Neural-network predictions for known or invented materials (not first-principles results).

[ML-r2SCAN+U] TeO (P63mc), (0001) surface: surface energy = 0.08 J/m2
[ML-r²SCAN] (11-2) Al5GeTe5 surface (Cm): surface energy = 0.38 J/m2
[ML-r²SCAN] Ca3Sc4O9 (R32), (01-15) surface: surface energy = 1.34 J/m2
[ML-r²SCAN] (110) ScNb8Zn7 surface (Cm): surface energy = 1.91 J/m2